* Ru4HgEu3O14 (R-3m, #166), (10-11)-oriented surface: ML-r2SCAN meta-GGA surface energy 1.28 J/m2
* InMgLiO3 (Imm2, #44): ML-rev-vdW-DF2 estimated band gap 2.65 eV